Estimates, from a fitted model

# ML-estimated bandgap [eV]; ML-estimated bulk modulus B [gigapascals]; ML-estimated Debye θ [kelvin]; ML-estimated thermal conductivity k [W/(m K)]; ML-estimated formation enthalpy [eV/atom]
Yb(AsS2)2, 1.5, 30, 218, 1.38, -0.82
CuH4C5S0.25O0.75N3, 2.4, 14, 271, 2.25, 0.01
Li0.5Ge0.5Si0.5Pb1.75S4, 2.1, 34, 205, 0.58, -0.68
Yb0.1Gd1.9Hf2O7, 5.0, 170, 462, 1.71, -3.84
SrVSF, 1.0, 70, 335, 3.18, -2.48
KLi2As, 1.5, 22, 317, 3.19, -0.67
MnFeCrO4, 1.8, 160, 530, 6.3, -2.09
LaGdO3, 5.6, 130, 384, 2.12, -3.78
Na2Sr(SeO3)2, 4.8, 39, 318, 1.50, -1.85
GaAs0.12P0.88, 2.1, 80, 427, 27.5, -0.50
CaCoSO (Cmcm), 1.6, 70, 338, 3.48, -1.85
Ag0.12Li1.88In2GeSe6 (Cc), 2.2, 31, 209, 1.46, -0.78
KHoSe2, 3.2, 40, 237, 2.80, -1.99
Ag2Br6Eu7P8, 1.2, 37, 204, 1.25, -1.42
TbYO3, 5.4, 150, 446, 3.12, -3.89
Fe1.8Ga0.2O3 (R-3c), 2.2, 210, 576, 7.9, -1.75